Output of a DFT surrogate for known or invented materials (not simulated directly):

When Hf(0001) bonded to AlF3(11−20) (rhombohedral trifluoride type) is calculated with ML-r2SCAN+rVV10 (remark: this method failed a lab check), the interfacial cleavage energy is 1.2 J/m^2.
When a ZrGa2 contact to ZnO(000-1) is calculated with ML-r2SCAN with HSE06 band edges (remark: this method failed a lab check), the n-type barrier height is 0.1 eV.
We ran ML-r²SCAN on Eu2GaGeN in P21/m and found that its average linear thermal expansion coefficient at room temperature is 12 10⁻⁶/K.
When P3121 IrGe4(0001) on Pnma ThS2(001), fit 2 is calculated with ML-r2SCAN+rVV10 with HSE06 band edges (remark: this method failed a lab check), the n-type barrier height is 0.3 eV.
When orthorhombic Ca4Bi2O9 in Amm2, orthorhombic is calculated with ML-r²SCAN, the conduction-band effective mass is 0.6 m_e.
We ran ML-HSE06 + SOC on an InAs1−xPx (x = 0.3125)/InAs1−xPx (x = 0.9375) heterostructure grown on InAs(001) (remark: this method failed a lab check) and found that its Ev(InAs0.6875P0.3125) - Ev(InAs0.0625P0.9375) is 0.1 eV.
We ran ML-RPBE on the orthorhombic Al3B3Te2Se4S2 (1 0 0) surface in Cmc21, orthorhombic and found that its energy of adsorption of OH (GGA-RPBE) is 0.4 eV.
We ran ML-HSE06 + SOC on an AlSb/In0.375Al0.625As0.5Sb0.5 heterostructure grown on InAs(001) (remark: this method failed a lab check) and found that its Ev(AlSb) - Ev(In0.375Al0.625As0.5Sb0.5) is 0.1 eV.
When orthorhombic LaYO3(110) on top of rhombohedral NaRhO2(0001) is calculated with ML-r2SCAN+rVV10 (remark: this method failed a lab check), the work of separation (WoS) is 1.4 J/m^2.
When hexagonal NbAu2(10-11) on top of cubic PbSe(111) is calculated with ML-r2SCAN+rVV10 (remark: this method failed a lab check), the work of separation (WoS) is 1.1 J/m^2.
We ran ML-r²SCAN on orthorhombic KBa17V3Cr9Ga2N30 in Cmm2, orthorhombic and found that its formation enthalpy is -1.0 eV per atom.
We ran ML-r2SCAN with HSE06 band edges on N on the Y site in orthorhombic YAl2O3N in Cmcm, orthorhombic (remark: further charges may be stable) and found that its (-/0) defect level above the top of the valence band is 2.2 eV.
When triclinic SmGd7In7GaRuPt7 in P-1, triclinic is calculated with ML-r²SCAN, the shear modulus G is 37 GPa.
We ran ML-r2SCAN+rVV10 on triclinic Cs6ZrTe3Br13Cl2 in P-1, triclinic and found that its predicted VBM–CBM gap is 1.0 eV.
When orthorhombic Sc2WO6 in P212121, orthorhombic is calculated with ML-r²SCAN, the compression modulus is 167 GPa.
When Co replacing Ga in hexagonal Ga2Se3 in P61, hexagonal is calculated with ML-r2SCAN with HSE06 band edges (remark: further charges may be stable), the (-/0) defect level above the top of the valence band is 0.7 eV.